Approximate values from a learned model for known or invented materials (not first-principles results).

- Ca3O2S [#164]: ML-r²SCAN+rVV10 and r²SCAN hole polaron mass 2.29 m_e
- Am10Sn3P3 [#189]: ML-DFT-r2SCAN interband ε2 (5 eV) 8.23
- CdCuPuO6 [P312]: ML-DFT-r2SCAN electron mass (along c) 5.8 m_e
- Ag2SbAsTe4 [#10]: ML-r²SCAN+rVV10 resistivity times mean free path 30.9 ×10⁻¹⁶ Ω m²